These calculated values have been blurred a little, so none is exact

crystal; symmetry; case; method; remark; result
HfZrO4; -; interstitial Ge atom with charge +4, ordered ferroelectric; approximate HSE06; -; diffusion barrier (along [1 0 0]) 2.73 eV
Cu; Fm-3m; vacancy-mediated Cr_Cu (V_Cu partner), fcc; approximate r2SCAN; -; rate-limiting migration barrier (in all three dimensions) 0.99 eV
bulk 2H-WS2; -; Cl on the S site paired with a S vacancy in the +1 charge state; approximate r2SCAN; At the highest saddle the closed shell isn't the lowest electronic state; energy barrier for diffusion (excluding formation) (at least along [1 0 0]) 3.4 eV
SiGe, ordered as zinc blende (the real alloy is random); -; Br(i)(+1); approximate HSE06; At the highest saddle the closed shell isn't the lowest electronic state; migration barrier (in all three dimensions) 2.23 eV
θ-Al2O3; -; Ta_int(+2), unpaired electrons: 1; approximate r2SCAN; -; migration barrier (along [0 0 1]) 1.77 eV
hafnon, HfSiO4; -; -2 state of C_i; approximate r2SCAN; -; migration enthalpy (along [1 0 0]) 0.9 eV
GaAs; F-43m; Ga-site Hf with an adjacent Ga vacancy, q = -2, zinc-blende; approximate r2SCAN; -; long-range migration barrier (in all three dimensions) 1.96 eV
NiSi; Pnma; Nb_Ni–V_Ni complex, orthorhombic; approximate r2SCAN; -; migration barrier (along [0 1 0]) 2.27 eV